Approximate values from a learned model for materials that may not exist (not first-principles results)

ML-r2SCAN with HSE06 band edges gives a Ba-on-Y antisite (BaY) in Ba2 O6 Sb1 Y1 in P2_1/c, #14 (in the growth that favours it most) (remark: further charges may be stable) an E_form (E_F at midgap) of 0.83 eV. ML-HSE06 gives K2Mg3O4 in C2/c an estimated energy gap of 4.61 eV. ML-r2SCAN+rVV10 with HSE06 band edges predicts that the interface between platinum(111) and lanthanum phosphate (010) has an electron barrier height of 4.60 eV. ML-r2SCAN+U gives F8 In2 Tl1 W1 in R3, #146 an electron band mass of 0.97 m0.